Learned estimates of DFT results for possibly hypothetical materials.

| compound | space group | functional | theoretical maximum power conversion efficiency of a 0.5 μm thick solar cell from direct absorption [%] |
|---|---|---|---|
| Ca2SiS4 | P1 | ML-r2SCAN+rVV10 shifted to the HSE06 gap | 0 |
| orthorhombic EuI2 | Pnma | ML-r2SCAN+rVV10 shifted to the HSE06 gap | 2 |
| monoclinic AgGa2AlLi2F12 | Pm | ML-r2SCAN shifted to the HSE06 gap | 0 |
| triclinic K2OsO5H2 | P1 | ML-r2SCAN shifted to the HSE06 gap | 8 |
| Mg3O2F4 | C2 | ML-r2SCAN+U shifted to the HSE06 gap | 0 |
| triclinic Se13H11FO4 | P-1 | ML-r2SCAN+rVV10 shifted to the HSE06 gap | 11 |
| orthorhombic LiCs2RbH4 | Cmcm | ML-r2SCAN shifted to the HSE06 gap | 0 |
| Tl2NpCl6 | C2/m | ML-r2SCAN+rVV10 shifted to the HSE06 gap | 1 |
| monoclinic BeCaKCl5 | C2/c | ML-r2SCAN shifted to the HSE06 gap+SOC | 0 |
| tetragonal MgAg2GeS4 | I-4 | ML-r2SCAN shifted to the HSE06 gap | 11 |
| Mg3CdCu2SnSe2S5 | P-1 | ML-r2SCAN shifted to the HSE06 gap | 26 |
| Cs2HgCdBr6 | I41/a | ML-r2SCAN+U+rVV10 shifted to the HSE06 gap | 12 |